Calculated results with some random noise added

Q: What does approximate HSE06 give for interstitial F beside Y replacing a Zr atom in monoclinic ZrO2 (P21/c) (remark: Y_Zr–F_i(0) can rearrange into a lower defect; the host may rearrange around Y_Zr–F_i(0); Y_Zr–F_i can rearrange into a lower defect; F_i(+1) can rearrange into a lower defect; F_i can rearrange into a lower defect)?
A: The binding energy (positive if they attract) (Y_Zr(-1) + F_i(+1) → Y_Zr–F_i(0)) is 2.07 eV.

Task: estimate the approximate HSE06 result for the B_Ga-Li_i pair in zinc-blende GaAs.
Answer: energy released by the reaction B_Ga(0) + Li_i(+1) → B_Ga–Li_i(+1) -0.08 eV

Q: What does approximate HSE06 give for N on O's site next to a vacancy of O in bixbyite In2O3 (remark: the host may rearrange around N_O–v_O(+6); N_O–v_O(+6) may not be converged)?
A: The binding energy associated with N_O(+4) + v_O(+2) → N_O–v_O(+6) is -2.17 eV.

Task: estimate the approximate HSE06 result for B substituting for Ge paired with Sb at a Si site in zinc-blende SiGe (F-43m) (an ordered alloy).
Answer: complex binding energy for total charge 0 0.69 eV

Task: estimate the approximate HSE06 result for F on O's site next to Si on Hf's site in ferroelectric orthorhombic HfO2.
Answer: neutral complex dissociation energy 1.34 eV

Q: What does approximate HSE06 give for C at a site normally held by Ga immediately neighbouring Mg at a site normally held by Ga in wurtzite GaN (P63mc)?
A: The pair binding energy for a Fermi level at mid-gap is 0.6 eV.

Q: What does approximate HSE06 give for F at an O site beside a C atom occupying an Al site in corundum (Al2O3) (remark: C_Al–F_O can rearrange into a lower defect)?
A: The association energy for C_Al(+2) + F_O(+1) → C_Al–F_O(+3) is 0.41 eV.

Task: estimate the approximate HSE06 result for substitutional sulfur on the oxygen sublattice next to a fluorine atom at an interstitial site in α-quartz SiO2 (P3221) (remark: F_i can rearrange into a lower defect).
Answer: neutral-state association energy 2.58 eV

Task: estimate the approximate HSE06 result for Mg in place of one Hf atom next to Y on the Hf site in Hf0.5Zr0.5O2 in hafnia's polar orthorhombic form, with Hf and Zr in alternate (001) planes (remark: the host may rearrange around Mg_Hf–Y_Hf(+1); Mg_Hf–Y_Hf can rearrange into a lower defect; the host may rearrange around Mg_Hf(+1); a lower state of Mg_Hf(+1) may be missing).
Answer: pair binding energy (Mg_Hf(+1) + Y_Hf(0) → Mg_Hf–Y_Hf(+1)) 1.27 eV

Task: estimate the approximate HSE06 result for a complex of calcium replacing a lanthanum atom and hafnium substituting for aluminum in rhombohedral LaAlO3 (R-3c).
Answer: binding energy for all-neutral constituents 4.97 eV

Task: estimate the approximate HSE06 result for a complex of interstitial O and interstitial O in β-Si3N4 (remark: O_i–O_i can rearrange into a lower defect; the host may rearrange around O_i(-2)).
Answer: binding energy for O_i(-2) + O_i(0) → O_i–O_i(-2) 1.52 eV

Task: estimate the approximate HSE06 result for F on the O sublattice next to the Mg_Zn substitutional defect in wurtzite ZnO.
Answer: Fermi-level-dependent binding energy at the conduction band's bottom -0.22 eV

Task: estimate the approximate HSE06 result for the nearest-neighbour configuration of one C atom in place of a host B atom and N occupying one B site in bulk hexagonal BN (remark: some electrons of C_B–N_B(-2) may be the host's own; the host may rearrange around N_B(-1)).
Answer: binding energy (attraction positive) for C_B(-1) + N_B(-1) → C_B–N_B(-2) 2.17 eV

Q: What does approximate HSE06 give for Be in place of one Si atom paired with Mg at a Si site in 4H-SiC?
A: The complex binding energy, Be_Si(0) + Mg_Si(0) → Be_Si–Mg_Si(0) is 0.94 eV.

Task: estimate the approximate HSE06 result for the first-neighbour pair formed by substitutional C on the Si site and substitutional Te on the Si site in diamond cubic Si.
Answer: stabilization energy of the pair in C_Si(0) + Te_Si(+1) → C_Si–Te_Si(+1) 0.57 eV

Task: estimate the approximate HSE06 result for the C_As-Sn_In pair in CuAu-I ordered InGaAs2 (P-4m2) (an ordered alloy).
Answer: pair binding energy for a Fermi level at mid-gap -0.14 eV